Calculated results with some random noise added

With approximate HSE06, we obtain for a complex of Mg substituting for Hf and Sc substituting for Hf in monoclinic HfO2 in P21/c (remark: the host may rearrange around Mg_Hf(+1)) an energy lowering upon pairing, Mg_Hf(+1) + Sc_Hf(-1) → Mg_Hf–Sc_Hf(0) of 0.72 eV.
Calculations on the F_O-Mg_Zn pair in wurtzite ZnO in P63mc with approximate HSE06 yield an equilibrium binding energy at the valence band's top of 0.06 eV.
Calculations on one P atom in place of a host Si atom adjacent to interstitial Si in silicon with approximate HSE06 (remark: P_Si–Si_i(0) has rearranged away from the named sites) yield a binding energy (positive if they attract) (between neutral defects) of 1.55 eV.
With approximate HSE06, we obtain for a nearest-neighbor pair of a Ga_Zr substitution and C replacing an O atom in monoclinic ZrO2 in P21/c a binding energy (positive if they attract) (C_O(+2) + Ga_Zr(-1) → C_O–Ga_Zr(+1)) of 2.13 eV.
With approximate HSE06, we obtain for the nearest-neighbour configuration of a single N vacancy and the C_N substitutional defect in cubic BN (remark: C_N–v_N can rearrange into a lower defect; v_N can rearrange into a lower defect) a fixed-charge binding energy for C_N(0) + v_N(+2) → C_N–v_N(+2) of 1.53 eV.
With approximate HSE06, we obtain for Sn on Si's site next to interstitial H in α-quartz SiO2 a binding energy of the pair in charge state 0 of 1.66 eV.
Calculations on a nearest-neighbor pair of substitutional boron on the silicon sublattice and an aluminum atom occupying a silicon site in hafnon (HfSiO4) with approximate HSE06 (remark: Al_Si–B_Si can rearrange into a lower defect) yield a neutral binding energy of 0.29 eV.
Calculations on the F_i-O_i pair in germanium with approximate HSE06 yield a binding energy (positive if they attract) (F_i(-1) + O_i(0) → F_i–O_i(-1)) of 0.32 eV.
With approximate HSE06, we obtain for substitutional Al on the Ti site directly beside one Y atom in place of a host Ti atom in anatase TiO2 a binding energy (positive if they attract) (Fermi level at the conduction band's bottom) of -0.1 eV.
Calculations on the K-on-Sn substitution immediately neighbouring the In_Sn substitutional defect in litharge-type SnO with approximate HSE06 yield a binding energy at E_F = the conduction band's bottom of -0.09 eV.
With approximate HSE06, we obtain for Y occupying one Al site adjacent to one Ti atom in place of a host Al atom in corundum (Al2O3) a binding energy with pair and constituents neutral of -0.12 eV.
Calculations on a complex of one B atom in place of a host Al atom and Ga substituting for Al at nearest-neighbour separation in wurtzite AlN with approximate HSE06 yield a binding energy of the pair in charge state 0 of 0.18 eV.